ML estimates (not calculations):

Crystal; Space group; Functional; Predicted smallest valence-to-conduction band separation at the same k-point [eV]
Sr2CdSi2HgTe4Se4; Ama2; ML-DFT-r2SCAN; 1.44
Rb2Cd2Si2S7; C2/c; ML-DFT-HSE06; 3.72
Cs₇AgPb₈; Pa3̄, no. 205; ML-r2SCAN+rVV10; 1.06
Na₄CoSnO₆; C2, no. 5; ML-r2SCAN+U; 1.77
C₈H₆MnCl₂P₄; Cmcm, no. 63; ML-DFT-HSE06; 3.63
Sr₃Sc₂Bi₄; C2/m, no. 12; ML-r2SCAN+rVV10; 0.41
KTcO₄; Pnma, no. 62; ML-DFT-r2SCAN; 3.90
orthorhombic RbH₂AsO₄; -; ML-DFT-HSE06; 6.14
LaInSeS2; C2/m; ML-r2SCAN+rVV10; 1.59
K₃Y₃ZrS₈; R3̄m, no. 166; ML-DFT-HSE06; 2.84
BaCa2MoO6; P-1; ML-r2SCANh; 3.54
Bi12Te2Se15S7; P-1; ML-r2SCAN+rVV10; 1.10
NaMg₂TlSe₄; I4̄2m, no. 121; ML-DFT-r2SCAN; 1.68
NaLiPb₆Cl₇F₇; C2/c, no. 15; ML-r2SCAN+rVV10; 4.31
NaZnGa₂N₃; Pbam, no. 55; ML-DFT-r2SCAN; 1.35
C₁₇H₂₂I₂O₂; P1, no. 1; ML-DFT-HSE06; 3.60
Bi₂OS₂; P1̄, no. 2; ML-GW (G₀W₀@r2SCAN); 2.17
HfHTeI; R3m, no. 160; ML-DFT-HSE06; 2.49
Ba₅Bi₂Sb₂; Cmce, no. 64; ML-DFT-HSE06; 0.85
Mg₃Ta₆O₁₁; P3̄m1, no. 164; ML-r2SCAN+rVV10; 1.00
SrCu₃O₄; Pmn2₁, no. 31; ML-GW (G₀W₀@r2SCAN); 1.88
CuV₂(S₂Se₇)₂; P2₁/c, no. 14; ML-r2SCAN+U; 0.39
BaMn₃O₆; Pnma, no. 62; ML-DFT-r2SCAN; 1.22
C₁₂H₂₀CuN₁₂K₂O₁₈; P1̄, no. 2; ML-DFT-HSE06; 4.16
InAl₃P₄; P4̄3m, no. 215; ML-DFT-HSE06; 2.50
Ag₂MgSiSe₃S; Cm, no. 8; ML-r2SCAN+rVV10; 1.45
Cs2MgSiS4; Pmn21; ML-DFT-r2SCAN; 3.68
CuGe₂MgF₈; P1̄, no. 2; ML-DFT-HSE06; 3.39
Mn(NH₃)₂Br₂; C2/m, no. 12; ML-DFT-HSE06; 4.69
SnGeSi2; I-42d; ML-GW (G₀W₀@r2SCAN); 1.28
RbAg(NO₃)₂; C2/c, no. 15; ML-DFT-r2SCAN; 2.92
Na₂CdBr₄; Cmmm, no. 65; ML-DFT-HSE06; 4.43